Estimates, from a fitted model

Columns: ML-estimated dielectric constant ε_∞; ML-estimated Debye temperature Θ_D [K]
orthorhombic BiErTe2O9 (Pnma) 4.4, 353
YBiH6 7.8, 255
S0.01Se0.99 9, 149
K3As5O14 2.9, 402
DyTiSe3Cl 7.8, 211
La2SeO6 3.7, 373
monoclinic Zn2Sc2Si4O13 (P2_1/m) 3.1, 620
NiIn2O4 4.2, 409
Co1.6Zn1.4O4 5.7, 468
Mg8Eu3BaSb8 10, 239
Sr7Cd8Sb6P4 12, 226
Fe15Li4SbO26 5.1, 517
Ga7BiO12 4.1, 467
Ce2CoMnO6 6.2, 400
FeTa2F12 2.3, 232
YLiSrN2 5.9, 447
CaRe2O8 3.2, 236
Na2CN2 2.6, 404
cubic Ti4Zn3CaO12 (Im-3) 5.5, 616
MnBi0.21Sb1.79Te4 30, 165
Bi0.2Nd0.8PO4 3.4, 416
tetragonal Bi0.23Y0.77VO4 (I4_1/amd) 4.3, 411
Li2BaS2O8 2.6, 386
GaYBaO4 3.7, 411